Mg$_{2}$O(CN$_{2}$) (Cmc2$_{1}$) by ML-r2SCAN → electronic permittivity 3.01
Ba$_{4}$OBr$_{6}$ (P6$_{3}$mc) by ML-HSE06 → electronic permittivity 3.25
Lu$_{3}$Sc$_{2}$Ga$_{3}$O$_{12}$ garnet by ML-r2SCAN → electronic permittivity by r2SCAN 3.96
Nb-1212 (Sr$_{2}$GdCu$_{2}$NbO$_{8}$) (I4/mcm) by ML-HSE06, on the structure from r2SCAN → electronic permittivity 4.82
LiGd$_{4}$H$_{3}$Br$_{8}$ (Pm) by ML-r2SCAN → electronic permittivity by r2SCAN 5.57
HS$_{2}$IO$_{8}$ (C2/c) by ML-r2SCAN → electronic permittivity by r2SCAN 3.16
MgGaAlTe4 (I-4) by ML-r2SCAN → electronic permittivity by r2SCAN 7.07
K$_{2}$Sr$_{9}$ZnGe$_{4}$S$_{16}$ (Cm) by ML-r2SCAN → electronic permittivity 4.82